Estimates only: a machine-learned model predicted what each named method would give, and no value below is a calculation or measurement. Some random noise has been added.

The estimated r2SCAN number for the segregation energy per atom (most stable interface position minus a position inside the semiconductor) of interstitial Na at the boundary between Ge(111) and a film of TiSi2 (remark: an idealized interface) is -1.4 eV.
Turning to a substitutional Zn atom at the interface of W on SiGe(001) (remark: an idealized interface), the estimated r2SCAN segregation energy per dopant atom amounts to about -0.90 eV.
Within estimated r2SCAN, the segregation energy per atom (most stable interface position minus a position inside the semiconductor) for the Mo_i defect at the Si(001) face beneath a layer of Er5Si3 (remark: an idealized interface) comes to -2.53 eV.
Estimated r2SCAN | an extra Cr atom between lattice sites in the interfacial region of Hf2Ni/Si(001) (remark: an idealized interface) | interfacial segregation energy | -3.0 eV
Based on estimated r2SCAN, the interface segregation energy (referenced to the dopant inside the semiconductor, negative if the best interface site attracts it) for interstitial H where PtGe2 meets Ge(111) (remark: an idealized interface) is estimated at about -1.0 eV.
The entry for substitutional B in the interfacial region of Bi (arsenic type)/Si(111) (remark: an idealized interface) records the estimated r2SCAN solute segregation energy (energy with the dopant at its preferred interface site less that with it in the semiconductor) as about -0.5 eV.
Density functional theory with estimated r2SCAN puts the segregation energy per dopant atom for the VGe2 (CrSi2 type)/Si(001) heterointerface hosting an extra F atom between lattice sites (remark: an idealized interface) at -0.90 eV.
The segregation energy (negative when the best interface site is more stable than a site inside the semiconductor) obtained with estimated r2SCAN for a substitutional P atom sitting between the WGe2 (MoSi2 type) film and the Si(111) surface (remark: an idealized interface) is about -1.4 eV.
The segregation energy (negative when the best interface site is more stable than a site inside the semiconductor) that estimated r2SCAN assigns to substitutional Ge at the plane of contact between Ni (fcc) and Si(001) (remark: an idealized interface) is -0.2 eV.
The estimated r2SCAN data give the best-site segregation energy for vanadium at an interstitial site at the Ge(111) face beneath a layer of ZrSi2 (C49) (remark: an idealized interface) as -2.07 eV.
Our estimated r2SCAN estimate of the segregation energy per dopant atom for the HfSi/SiGe(110) interface with a single F interstitial (remark: an idealized interface) is -1.45 eV.
The estimated r2SCAN data give the segregation energy for an interstitial Hf atom at the Al/Si(001) interface (remark: an idealized interface) as -2.5 eV.
For the interfacial segregation energy of the Mn_i defect at an interface site in the Ir/Si(111) stack (remark: an idealized interface), estimated r2SCAN yields -1.8 eV.
Question: For Be on a host lattice site where VGe2 (CrSi2 type) meets Si(111) (remark: an idealized interface), what is the interface segregation energy (referenced to the dopant inside the semiconductor, negative if the best interface site attracts it) in estimated r2SCAN? Answer: -2.14 eV.
In this work, the segregation energy (best interface site versus semiconductor bulk, negative values favour pile-up) for one Zn atom in an interstitial position at the VGe2/Si(001) interface (remark: an idealized interface) at the estimated r2SCAN level is about -2.5 eV.
